Estimates only: a machine-learned model predicted what each named method would give, and no value below is a calculation or measurement. Some random noise has been added.

Estimated neutral-pair binding energy for the Be-on-Zr substitution with Zn at an interstitial site as its nearest neighbour in ZrSiO4 (I41/amd) (ML-HSE06): 8.2 eV.
The ML-HSE06 functional places the pair binding strength (energy by which the neutral pair lies below its separate neutral constituents) for the nearest-neighbour configuration of Cl on a host lattice site and one Ca atom in place of a host C atom in C (Fd-3m) at 7.2 eV.
In the case of an adsorbed Li atom directly beside the Ti_Te substitutional defect in monolayer MoTe2, the neutral binding energy (referenced to the two isolated neutral defects, positive if pairing is favoured) from ML-HSE06 is about 1.5 eV.
For an extra S atom between lattice sites directly beside the Mg_Al substitutional defect in Al2O3 (C2/m), the association energy (energy released on pairing, with all species neutral) expected from ML-HSE06 is about 2.0 eV.
For a system consisting of the Al_Si substitutional defect with the S interstitial as its nearest neighbour in hafnon, HfSiO4 (remark: all defects neutral), the ML-HSE06 defect-defect binding energy is 1.6 eV.
Question: For the first-neighbour pair formed by the As-on-Ga substitution and one Cu atom in an interstitial position in wurtzite GaN, what is the binding energy (neutral pair relative to its separate neutral parts, positive if bound) in ML-HSE06? Answer: about 0.7 eV.
The entry for the defect formed when an empty Sn lattice site captures a single Sc interstitial in SnO (remark: all defects neutral) records the ML-HSE06 pair binding energy as about 3.32 eV.
For the association energy (energy released on pairing, with all species neutral) for a defect pair in monolayer WS2 with Fe on the W sublattice next to one Cr atom adsorbed on the sheet, the ML-HSE06 value is 3.8 eV.
For the nearest-neighbour configuration of one Pt atom in an interstitial position and substitutional Pd on the Zr site in monoclinic ZrO2, the neutral binding energy (referenced to the two isolated neutral defects, positive if pairing is favoured) at the ML-HSE06 level of theory is 4.79 eV.
The short answer is that the ML-HSE06 binding energy for the W interstitial in the first coordination shell of an interstitial Ru atom in GeO2 (P3121) (remark: all defects neutral) is 2.9 eV.
